Rough figures, taken from calculations and perturbed at random

1. monoclinic HfO2, nearest-neighbor pair of a W atom occupying a Hf site and a Si atom occupying a Hf site: approximate HSE06 (remark: some electrons of Si_Hf–W_Hf(-3) may be the host's own; some electrons of Si_Hf(-2) may be the host's own) energy gain upon Si_Hf(-2) + W_Hf(-1) → Si_Hf–W_Hf(-3) -0.44 eV
2. β-Ga2O3 [C2/m], vacant O site beside an O vacancy: approximate HSE06 (remark: v_O–v_O(+4) has rearranged away from the named sites) binding energy (Fermi level at the host's own trapped hole's level) -1.03 eV
3. zinc-blende InP, Al_In + V_In complex [-3]: approximate r2SCAN long-range migration barrier (in all three dimensions) 2.73 eV
4. wurtzite AlN [P63mc], Ga substituting for Al paired with one Ti atom in place of a host Al atom at nearest-neighbour distance: approximate HSE06 binding energy (positive if they attract) (Fermi level at mid-gap) 0.06 eV
5. AlAs [F-43m], interstitially diffusing Zr with charge +1, zinc-blende, unpaired electrons: 3: approximate HSE06 (remark: If the spin changes on the way, to 1 unpaired electrons, the barrier in r2SCAN could be as low as 1.82 eV) energy barrier for diffusion (excluding formation) (in all three dimensions) 2.07 eV
6. HfZrO4 [Pc], C substituting for O next to Ta replacing a Hf atom, an ordered alloy: approximate HSE06 binding energy (positive if they attract) (C_O(-2) + Ta_Hf(+1) → C_O–Ta_Hf(-1)) 0.94 eV
7. wurtzite ZnO, Ag-on-Zn substitution directly beside the O vacancy: approximate HSE06 E_C − ε(+2/+1) 1.73 eV
8. zircon-type HfSiO4, nearest-neighbor pair of Si on the Hf site and F substituting for O: approximate HSE06 complex binding energy for total charge +1 0.98 eV
9. germanium, interstitial F immediately neighbouring one Al atom in place of a host Ge atom: approximate HSE06 thermodynamic 0/-2 level above the valence band 0.87 eV
10. hexagonal La2O3, Al_La-H_i pair: approximate HSE06 binding energy with pair and constituents neutral 1.32 eV
11. 4H-SiC [P63mc], As at a site normally held by Si as a nearest neighbour of the O-on-C substitution: approximate HSE06 transition level below conduction band (+2/+1) 2.65 eV
12. α-quartz SiO2, N atom occupying an O site beside C in place of one Si atom: approximate HSE06 transition level above valence band (0/-1) 4.14 eV
13. GaAs [F-43m], Ni migration by the interstitial mechanism, zinc-blende, charge +1, unpaired electrons: 1: approximate r2SCAN long-range migration barrier (in all three dimensions) 0.13 eV
14. wurtzite GaN, In on Ga's site next to interstitial Li: approximate HSE06 binding energy, neutral complex from neutral partners 0.3 eV
15. monoclinic ZrO2, complex of Si on the Zr site and interstitial O: approximate HSE06 transition level above valence band (0/-2) 2.06 eV
16. SiGe [F-43m], antimony migration by the interstitial mechanism, ordered zinc-blende, charge +1: approximate HSE06 (remark: In r2SCAN a form with the displaced host atom further from the guest, or the host further rearranged, lies up to 0.2 eV below the lowest compact form; In r2SCAN the search met a form with two or more host atoms on other elements' sites, 1.3 eV under the path's top) energy barrier for diffusion (excluding formation) (in all three dimensions) 0.99 eV